Estimated by a model fitted to DFT

Calculations on Ag in interstitial configuration, q = +1 in ZrO2 (P42/nmc) (tetragonal) with ML-r2SCAN yield a migration barrier of 1.67 eV. With ML-r2SCAN, we obtain for Be_Ni with a neighbouring V_Ni in NiSi (Pnma) (orthorhombic) an activation energy for migration of 2.12 eV. Calculations on migration of interstitial zirconium in AlAs (F-43m) (zinc-blende, charge +2) with ML-r2SCAN yield a hopping barrier for long-range diffusion of 1.87 eV. Calculations on the +2 state of Co interstitial in bixbyite Y2O3 with ML-estimated r2SCAN yield a kinetic barrier to long-range diffusion of 1.18 eV. With estimated r2SCAN, we obtain for vacancy-mediated Si_N (V_N partner) in rock-salt ZrN a migration enthalpy of 4 eV. Calculations on F in interstitial configuration, q = +1 in Si2N2O (orthorhombic) with ML-estimated r2SCAN yield a long-range migration barrier of 1.27 eV. Calculations on the +3 state of interstitial Br in Ga2O3 (C2/m) (β-phase) with estimated r2SCAN yield an activation energy for migration of 0.88 eV. Calculations on mobile interstitial Se [-2] in HfSiO4 (I41/amd) (zircon-type) with surrogate HSE06 yield a migration barrier of 0.47 eV. Calculations on Bi(i) with charge -1 in InP (F-43m) (zinc-blende) with ML-estimated HSE06 yield a hopping barrier for long-range diffusion of 1.09 eV. Calculations on Y in interstitial configuration carrying total charge +1 in ZrSiO4 (I41/amd) (zircon-type) with estimated r2SCAN yield a migration energy of 0.34 eV. Calculations on S_Te with a neighbouring V_Te [+2] in zinc-blende ZnTe with ML-estimated HSE06 yield a kinetic barrier to long-range diffusion of 1.41 eV. With surrogate r2SCAN, we obtain for interstitial S atoms with charge +2 in SnO (P4/nmm) (tetragonal) a migration barrier of 1.06 eV. With estimated HSE06, we obtain for interstitial Ti in the +2 charge state in InGaZnO4 (ordered crystalline) a diffusion barrier of 1.11 eV. Calculations on the +1 state of I_int in LiTaO3 (R3c) (rhombohedral) with ML-estimated r2SCAN yield a hopping barrier for long-range diffusion of 1.26 eV. Calculations on Te substituting O and migrating via a O vacancy with charge 0 in SiO2 (P3221) (α-quartz) with ML-predicted r2SCAN yield an energy barrier for diffusion (excluding formation) of 4.43 eV. Calculations on O on the Au site paired with a Au vacancy in fcc Au with ML-predicted r2SCAN yield a migration energy of 0.31 eV. With surrogate HSE06, we obtain for Zr migration by the interstitial mechanism in SiC (F-43m) (3C, charge 0) a migration enthalpy of 1.65 eV. With ML-estimated HSE06, we obtain for Si atom at an interstitial site in the -2 charge state in wurtzite AlN a migration barrier of 1.45 eV. Calculations on interstitial Br atoms [+3] in HfO2 (monoclinic) with surrogate r2SCAN yield an energy barrier for diffusion (excluding formation) of 2.43 eV. Calculations on F hopping via vacancies in TiO2 (I41/amd) (anatase, on O's site, paired with a vacancy of O, charge +3) with surrogate r2SCAN yield an activation energy for migration of 1.27 eV. Calculations on Bi on interstitial sites [+1] in La2O3 (P-3m1) (hexagonal) with surrogate r2SCAN yield a diffusion barrier of 0.82 eV. Calculations on Sb migration by the interstitial mechanism in GeO2 (P3121) (α-quartz, charge +5) with ML-estimated r2SCAN yield an energy barrier for diffusion (excluding formation) of 1.71 eV. With ML-r2SCAN, we obtain for interstitial W atoms [+3] in YOF (rhombohedral) a long-range migration barrier of 1.94 eV. With estimated r2SCAN, we obtain for P atom at an interstitial site [+1] in ZnO (P63mc) (wurtzite) a hopping barrier for long-range diffusion of 1.21 eV. With ML-r2SCAN, we obtain for Sr_i with charge +2 in silicon a migration enthalpy of 1.5 eV. Calculations on Hf_C with a neighbouring V_C in TiC (rock-salt) with surrogate r2SCAN yield a diffusion barrier of 4.82 eV. Calculations on W_Zn + V_Zn complex with charge -2 in ZnSe (zinc-blende) with estimated r2SCAN yield a migration barrier of 1.78 eV. With estimated r2SCAN, we obtain for Cu(i) in the -1 charge state in MgO (rock-salt) a migration barrier of 0.76 eV. Calculations on Sc on interstitial sites in the +3 charge state in YF3 (Pnma) (orthorhombic) with estimated r2SCAN yield a migration enthalpy of 1.91 eV. Calculations on F(i) in Nb (bcc) with ML-predicted r2SCAN yield an energy barrier for diffusion (excluding formation) of 0.93 eV. With estimated r2SCAN, we obtain for the Sn interstitial [+2] in GaP (zinc-blende) an energy barrier for diffusion (excluding formation) of 1.37 eV. With ML-r2SCAN, we obtain for N(i) carrying total charge -1 in rutile SnO2 a migration barrier of 1.43 eV.